Estimates from a network trained on simulations for possibly hypothetical materials (not calculations).

Crystal; Symmetry; Functional; Remark; ω_max(Γ) [cm⁻¹]
Ca2SiO3Br2; No. 87; ML-r2SCAN meta-GGA; without LO-TO splitting; 1034
LaAlIrO6; P-31c; ML-r2SCAN meta-GGA; without LO-TO splitting; 756
hafnium titanium carbide Hf3TiC4; No. 221; ML-r2SCAN meta-GGA; without LO-TO splitting; 610
Mg-Ti-Pd-Zn compound MgTi2Pd4Zn; No. 166; ML-r2SCAN meta-GGA; without LO-TO splitting; 259
barium cobalt oxide Ba6Co5O15; No. 5; ML-r2SCAN+U; without LO-TO splitting; 679
potassium palladium selenide K2Pd3Se4; No. 1; ML-r2SCAN+rVV10; without LO-TO splitting; 252
Ag3AsS4; No. 218; ML-r2SCAN meta-GGA; without LO-TO splitting; 379
Ba2CoGe4MoO13; No. 2; ML-r2SCAN+U; without LO-TO splitting; 863
strontium aluminum nitride Sr6AlN5; No. 164; ML-r2SCAN meta-GGA; without LO-TO splitting; 759
BaCaCr4GeO10; No. 102; ML-r2SCAN+U; without LO-TO splitting; 780
Cs2Pu3O8(SeO3)2; P-1; ML-r2SCAN+U; without LO-TO splitting; 909
Cs6Cr3Te2Se4S3; No. 3; ML-r2SCAN+rVV10; without LO-TO splitting; 424